All values below are estimates from a machine-learned model of what the named method would give, not calculations or measurements. Some random noise has been added.

With exchange and correlation described by ML-predicted r2SCAN, the interfacial work of separation for Al(111) in contact with MgB-ended MgB2(10-14) (aluminium diboride structure) across an interface containing 9.7 N atoms per square nanometre (remark: not checked against measurements) is 2.2 J/m2.
Estimated work of separation (relaxed separated slabs minus the joined interface, per unit area, with the impurity on its preferred side) for the Bi(0001)/wurtzite-type GaN(10-10) interface after the addition of C at a dose of 5.3e14 cm^-2 (remark: not checked against measurements) (ML-predicted r2SCAN): 0.0 J/m².
For reference, the ML-predicted r2SCAN work of adhesion (energy per area to part the interface into relaxed surfaces, leaving the impurity where the energy is lower) for Mo(110) in contact with quartz-type SiO2(0001) across an interface containing 7.3 atoms of B per square nanometre (remark: not checked against measurements) is 0.2 J/m².
For the work of separation after relaxation for an overlayer of In(101) on baddeleyite-type ZrO2(111) with O at a dose of 8.1e14 cm^-2 at the buried interface (remark: not checked against measurements), the ML-predicted r2SCAN value is 1.1 J/m2.
Within the ML-predicted r2SCAN approximation, the work of separation (relaxed, with the impurity staying on whichever surface gives the lower energy) for Pt(111) deposited over 4.4 N atoms per square nanometre on In2O3(11-20) (corundum structure) (remark: not checked against measurements) takes the value 0.46 J/m2.
The short answer is that the ML-predicted r2SCAN+rVV10 work of separation (relaxed separated slabs minus the joined interface, per unit area, with the impurity on its preferred side) for CuZn(110) on Sr2TiO4(001) (K2NiF4 structure) with 4.4e14 S atoms per square centimetre between them (remark: this method failed a lab check: a work of adhesion's change between two substrates) is 0.68 J/m2.
Going by ML-predicted r2SCAN, the relaxed separation work (lower of the values for leaving the impurity on the film or on the substrate) for an overlayer of TiAl(101) on baddeleyite-type HfO2(-111) with B at a dose of 1.1e15 cm^-2 at the buried interface (remark: not checked against measurements) should be 1.32 J/m2.
